Rough figures, taken from calculations and perturbed at random.

[approximate r2SCAN meta-GGA] The ΔE relative to the closest pair (lowest found, q = +3, d = 4.08 Å) for the niobium–vacancy complex (NbTi–VO) in rutile titanium dioxide (P42/mnm, no. 136) (remark: sensitive to the host's soft mode; Nb_Ti–v_O(+3) may not be converged) is -0.4 eV.
In the case of an yttrium atom occupying an aluminum lattice site (YAl) in aluminum nitride (remark: at or just beyond a band edge in HSE06), the trap depth Ec − Et (0/-) from approximate HSE06 hybrid DFT is -0.22 eV.
In the approximate HSE06 hybrid DFT description of the aluminum–carbon complex (AlHf–CO) in HZO (Pc, no. 7, ordered arrangement of the alloy atoms), the metastable trap depth Ec − Et (-/2-) is about 2.37 eV.
Approximate r2SCAN meta-GGA predicts the segregation energy from bulk Si for Ga in place of Ge or Si at the interface of Si0.5Ge0.5 on Si(110) (0.6×10¹⁴ per cm²) (remark: the alloy is an ordered stand-in) to be -0.17 eV.
Method: approximate r2SCAN meta-GGA; property: ΔE relative to the closest pair (lowest found, q = +1, d = 4.57 Å); structure: the nitrogen–vacancy complex (NO–VO) in bixbyite yttria; value: 0.32 eV.
Using approximate r2SCAN meta-GGA, we find that the band offset shift (Si0.5Ge0.5 − Ge) for substitutional Sn on Ge or Si sites at the Si0.5Ge0.5/Ge(001) interface (0.78·10¹⁴ at./cm²) (remark: the alloy is an ordered stand-in) is about 0.00 eV.
